Within ML-r2SCAN meta-GGA, Na9AmSb2Ru2O16 (space group #2) is found to have a CBM effective mass of 19.4 m_0.
Gd2W3O12 (space group Pba2) was studied in ML-r2SCAN meta-GGA, where its CBM effective mass equals 2.64 m_0.
Within ML-r2SCAN+rVV10, C2H6N3O4PS (space group #9) is found to have a CBM effective mass of 6.4 m_0.
Ge2TeO (space group #11) was studied in ML-r2SCAN meta-GGA, where its CBM effective mass equals 0.29 m_0.